Output of a DFT surrogate for possibly hypothetical materials (not simulated directly):

We ran ML-hybrid DFT (HSE06) on CsRbY2Se2S2 (P-1) and found that its estimated energy band gap is 3.0 eV.
We ran ML-HSE06 with spin–orbit coupling on CdMgTe (62.5% Cd)/InGaSb (6.25% In), pseudomorphic on GaSb(001) (remark: this method failed a lab check) and found that its ΔE$_{v}$ (first layer relative to the second layer) is -0.9 eV.
When a (001)-oriented surface of Cs$_{2}$GeCl$_{4}$ (P2$_{1}$2$_{1}$2, no. 18) is calculated with ML-r2SCAN+rVV10, the ionization energy is 5.4 eV.
When CdSe(000$\bar{1}$) contacted by Ni is calculated with ML-DFT (r2SCAN), the interfacial energy is 1.2 J/m^2.
When TiNbMoAl (P4mm, no. 99) is calculated with ML-DFT (r2SCAN), the plasma frequency ω$_{p}$ is 2.8 eV.
We ran ML-DFT (r2SCAN) on Na$_{16}$In$_{2}$Te$_{17}$ (P2/m, no. 10) (at 300 K) and found that its κ$_{L}$ (isotopically pure) is 0.4 W m-1 K-1.
We ran ML-r2SCAN with HSE06 band edges on the point defect $\mathrm{N_{O}}$ in ScBO$_{3}$ (R$\bar{3}$c, no. 167) (in the growth that favours it most) (remark: further charges may be stable) and found that its defect formation energy with E$_{F}$ halfway between the VBM and CBM is 2.3 eV.
When the a-Ho$_{2}$O$_{3}$–SiGe interface is calculated with ML-r2SCAN with hybrid band edges (remark: a learned potential made the glass; this method failed a lab check; 4f levels left out), the electron barrier height is 1.9 eV.
When SOF$_{2}$ (Pnna, no. 52) is calculated with ML-r2SCAN+rVV10, the hole mass is 4 mₑ.
When fcc Al(110) on tetragonal BaCu$_{2}$O$_{2}$(100) is calculated with ML-r2SCAN+rVV10 with HSE06 band edges (remark: this method failed a lab check), the Schottky barrier to the conduction band is 0.6 eV.
When Zr(10$\bar{1}$0)/single-layer α-In$_{2}$Se$_{3}$ (tetrahedral In down) is calculated with ML-r2SCAN+rVV10 with HSE06 band edges (remark: this method failed a lab check), the Schottky barrier to the conduction band is 0.4 eV.
When Zr$_{3}$Sc$_{3}$Fe$_{9}$SiGe$_{6}$ (R$\bar{3}$, no. 148) is calculated with ML-DFT (r2SCAN), the modulus of rigidity (G) is 70 GPa.